Estimates for ideal, clean interfaces

compound & method & interface separation energy [J/m^2] \\
\hline
Pa(110) [I4/mmm]/LaGa$_2$(10$\bar{1}$1) [P6/mmm] & surrogate r2SCAN+rVV10 & 2.47 \\